Approximate values: calculated results with some random noise added.

The approximate HSE06 energy relative to the main interface site (as an interstitial, in the interface) for an interstitial fluorine impurity at the film-substrate interface of GaP on Si(001) (incorporated dose: 1.69x10^14 at/cm2) is 0.00 eV.
Note on Be on Ga's site next to Mg on Ga's site in β-Ga2O3 (C2/m): binding energy (positive if they attract) (between neutral defects) with approximate HSE06 is about 1.03 eV.
For the upper bound on the migration barrier (in all three dimensions) for Al migration by the interstitial mechanism in La2O3 (P-3m1, hexagonal, charge +3) (remark: The lowest form distorts the whole of the smaller supercell, so paths through it had only the larger one's lighter search; The lowest form's or the saddle's largest moves, in the smaller cell and then in HSE06, add up to over 0.8 Å, so HSE06's value is less sure), the approximate r2SCAN value is about 2.5 eV.
For migration of the C(O)–V(O) pair in tetragonal HfSiO4 (No. 141, zircon-type, charge state -2) (remark: At the highest saddle the closed shell isn't the lowest electronic state), the approximate HSE06 migration barrier (along [0 1 0]) is 4.34 eV.
We report the approximate HSE06 metastable transition level above valence band (+5/+4) for germanium incorporated on the indium sublattice adjacent to carbon incorporated on the oxygen sublattice in cubic In2O3 (remark: the host may rearrange around C_O–Ge_In(+5); C_O–Ge_In(+5) may not be converged) as about 1.6 eV.
The hole barrier from the first layer into the second obtained with approximate HSE06 with spin–orbit coupling for ZnS0.125Te0.875/CdS0.5625Se0.4375 on ZnTe(001) is 1.01 eV.
As for RuGe(110) (P213) covered by cadmium telluride (110) (F-43m), the conduction offset (film less substrate) with approximate r2SCAN+rVV10 with HSE06 band edges comes out at -0.19 eV.
The approximate r2SCAN number for the segregation energy (from the interior of Ge) of an interstitial oxygen impurity at the film-substrate interface of GaAs on Ge(001) (incorporated dose: 0.78x10^14 at/cm2) (remark: a nearly equal site gives another shift) is -0.1 eV.
The table lists the approximate r2SCAN segregation energy (from the interior of GaAs) for the In0.25Ga0.75As/GaAs(001) heterostructure with an interfacial As atom replaced by C (incorporated dose: 0.78x10^14 at/cm2) as -0.1 eV.
